Surrogate-model predictions

Q: What does surrogate r²SCAN+rVV10 give for a rhombohedral LaCuO2(11-20)/cubic SrS(100) stack?
A: The ideal work of separation (W_sep) is 0.6 J/m2.

Task: estimate the surrogate r²SCAN+rVV10 result for an α-MoB(001)/fcc Pt(110) stack.
Answer: ideal work of separation (W_sep) 4.72 J/m2

Q: What does surrogate r²SCAN+rVV10 give for an orthorhombic BiVO4(010)/scheelite-type CaZnF4(001) stack?
A: The ideal work of separation (W_sep) is 1.09 J/m2.

Task: estimate the surrogate r²SCAN+rVV10 result for a cubic LaPb3(111)/rhombohedral KSmS2(0001) stack (remark: this method failed a lab check: work of separation).
Answer: ideal work of separation (W_sep) 0.26 J/m2

Task: estimate the surrogate r²SCAN+rVV10 result for a cubic Cu3Au(100)/orthorhombic SrZrO3(101) stack (remark: this method failed a lab check: work of separation).
Answer: ideal work of separation (W_sep) 1.47 J/m2

Q: What does surrogate r²SCAN+rVV10 give for a B2 TiTc(110)/trigonal CaI2(0001) stack (remark: this method failed a lab check: work of separation)?
A: The ideal work of separation (W_sep) is 0.29 J/m2.

Task: estimate the surrogate r²SCAN+rVV10 result for a cubic CoGa(110)/tetragonal GeO2(101) stack (remark: this method failed a lab check: work of separation).
Answer: ideal work of separation (W_sep) 1.31 J/m2

Task: estimate the surrogate r²SCAN+rVV10 result for a rhombohedral Pt3Te4(0001)/half-Heusler VFeSb(110) stack (remark: this method failed a lab check: work of separation).
Answer: ideal work of separation (W_sep) 1.34 J/m2